Please note that all values here are machine-learned estimates of the indicated method's results, not actual calculations or measurements. Some random noise has been added.

Within the ML-predicted r2SCAN approximation, the interfacial segregation energy (energy at the preferred interface site, taking the semiconductor interior as zero) for an interstitial F atom located at the SiGe(110)/Sn (white tin) boundary (remark: an idealized interface) takes the value -1.6 eV.
The ML-predicted HSE06 result for the defect binding energy (pair and separate parts all uncharged, positive means bound) of Pt at a site normally held by Ge as a nearest neighbour of Fe at an interstitial site in SiGe, ordered as zinc blende (the real alloy is random) is 1.41 eV.
At the ML-predicted HSE06 level, the pair binding energy (neutral charge states, negative if unbound) for a single Mn interstitial adjacent to interstitial W in rutile TiO2 is 0.02 eV.
With ML-predicted r2SCAN, the relaxed work of adhesion for the Ni(111)-on-Bi2O3(-101) (bismite structure) interface carrying 1.2e15 atoms/cm² of C (remark: not checked against measurements) is 0.4 J/m2.
Modelling rutile-type GeO2(101) coated with Pt(111), with 9.7e14 B atoms per square centimetre at the boundary (remark: this method failed a lab check: a work of adhesion's change between two substrates) with ML-predicted r2SCAN+rVV10, one finds that the impurity-modified work of separation is 2.8 J/m2.
The short answer is that the ML-predicted HSE06 association energy (energy released on pairing, with all species neutral) for substitutional Se on the O site in the first coordination shell of Ca substituting for Si in ZrSiO4 is about 3.3 eV.
The short answer is that the ML-predicted HSE06 total binding energy (neutral cluster relative to all its separate neutral parts, positive if bound) for a dopant-vacancy complex of composition N3SiV in Ge (Fd-3m) is 5.1 eV.
The table lists the ML-predicted r2SCAN segregation energy (dopant energy at the best interface site minus that inside the semiconductor) for one Co atom in an interstitial position at the boundary between Si(110) and a film of Y (remark: an idealized interface) as -1.8 eV.
For an empty Ge lattice site directly beside one Ba atom in place of a host Si atom in SiGe, the ML-predicted HSE06 neutral-pair binding energy (positive when the pair is more stable than its separate neutral parts) is 2.9 eV.
The binding energy (drop in energy from two distant neutral defects to one neutral pair) that ML-predicted HSE06 assigns to the Re-on-Zn substitution with As substituting for Te as its nearest neighbour in zinc-blende ZnTe is 2.4 eV.
The entry for a defect pair in Ge with substitutional Ti on the Ge site next to Sn at a site normally held by Ge records the ML-predicted HSE06 neutral binding energy (referenced to the two isolated neutral defects, positive if pairing is favoured) as 0.27 eV.
The predicted dopant segregation energy (best interface site relative to the semiconductor interior, negative if the interface is preferred) for the Sb-on-Si substitution where V meets SiGe(001) (remark: an idealized interface), using ML-predicted r2SCAN, is about -1.0 eV.
The ML-predicted HSE06 pair binding energy for W occupying one Hf site paired with an empty Hf lattice site at nearest-neighbour distance in monoclinic HfO2 (remark: all defects neutral) is 2.63 eV.
The table lists the ML-predicted HSE06 binding energy for SiGe with substitutional Mg on the Si site sitting right next to Ta at a site normally held by Si (remark: all defects neutral) as about 1.34 eV.
The ML-predicted r2SCAN data give the segregation energy (final minus initial energy as the dopant leaves the semiconductor interior for the best interface site) for an interstitial Pt atom at the LaRh2/Ge(110) interface (remark: an idealized interface) as -2.6 eV.
For the neutral-pair binding energy for Sb on the O sublattice adjacent to Sn occupying one Ga site in Ga2O3, the ML-predicted HSE06 value is 0.96 eV.
For the pairwise binding energy of the Au_Si substitutional defect and Al on the Si sublattice on neighbouring sites in silicon (remark: all defects neutral), ML-predicted HSE06 yields 0.6 eV.
The complex binding energy (sum of the two neutral formation energies minus that of the neutral pair) for an interstitial Pd atom and a vacancy on the As sublattice in adjacent positions in the zinc-blende GaAs lattice, according to ML-predicted HSE06, is 3.3 eV.
